Predictions of a model fitted to DFT for materials that may not exist

amorphous Si97La3 oxynitride with 18% N / an ML model of a learned potential / density: 2.54 g/cc
Ta₃Ti₃Ni₆H₄F₈ (No. 123) / ML-PBEsol+SOC / electrical resistivity at 300 K: 44.6 uOhm cm
LiFIn (No. 194) / ML-r²SCAN / modulus of rigidity: 19.8 GPa
RaSrAl₂₄O₃₈ (No. 2) / ML-r²SCAN (remark: without LO-TO splitting) / highest Γ-point phonon frequency: 940 cm^-1
non-crystalline Si₁₆.₆La₁₂.₄Zr₆.₄O₆₄.₆ / ML-r2SCAN+rVV10 (remark: a learned potential made the glass) / Young's modulus: 82 GPa
YGaMoO₆ (No. 19) / ML-r²SCAN / hole eff. mass: 7.1 m_e
titanium dioxide (100) [P4₂/mnm]/AlInP₂(100) [P4̄m2] [zincblende (110)] junction / ML-r2SCAN+rVV10 (remark: this method failed a lab check) / work of interfacial separation: 0.88 J/m²
interface of LaSc₀.₂₅Al₀.₇₅O₃ with Na₀.₅K₀.₅TaO₃, (001) orientation, at the in-plane lattice constant of LaGaO₃ / an ML model of a dielectric-dependent hybrid+SOC (remark: this method failed a lab check) / ΔEv (LaAl₀.₇₅Sc₀.₂₅O₃ relative to K₀.₅Na₀.₅TaO₃): 0.19 eV